Rough figures, taken from calculations and perturbed at random

approximate HSE06 gives the carbon–lithium complex (C_O–Liᵢ) in alpha-quartz silica (remark: the host may rearrange around C_O–Li_i(+3); C_O–Li_i(+3) may not be converged; C_O–Li_i(+1) is lower with its parts further apart) a transition level above valence band (+3/+1) of 1.52 eV.
approximate HSE06 predicts that the indium–selenium complex (InSi–SeSi) in Si (silicon) has a transition level above valence band (+1/0) of 1.27 eV.
approximate HSE06 gives the lanthanum–silicon complex (LaZr–SiHf) in HfZrO₄ (HZO) (space group Pc, No. 7) (ordered alloy structure) (remark: the host may rearrange around La_Zr–Si_Hf(+1)) a transition level above valence band (+1/0) of 0.77 eV.
approximate HSE06 predicts that the oxygen–hydrogen complex (O_N–Hᵢ) in sinoite (disilicon dinitride oxide) (remark: the host may rearrange around O_N–H_i(-2)) has a transition level above valence band (0/-2) of 5.89 eV.
approximate HSE06 gives the titanium–zirconium complex (TiAl–ZrAl) in α-alumina a transition level above valence band (+1/0) of 4.73 eV.
approximate HSE06 predicts that the fluorine–titanium complex (FC–TiSi) in 4H-silicon carbide has a binding energy (positive if they attract) (between neutral defects) of 1.81 eV.
approximate HSE06 predicts that interstitial antimony diffusion in HfSiO₄ (hafnium silicate) (space group I4₁/amd, No. 141) (zircon-type, 1- charge state) has a migration barrier (along [0 0 1]) of 0.37 eV.
approximate HSE06 predicts that B on Mg's site next to Na on Mg's site in MgO (space group Fm-3m) has a binding energy (positive if they attract) (between neutral defects) of 6.49 eV.